crystal; method; estimated band gap Eg of InAs [eV]
InxGa1−xAs (x = 0.125)/InAs, strained to GaSb (110); ML-HSE06+SOC; 0.263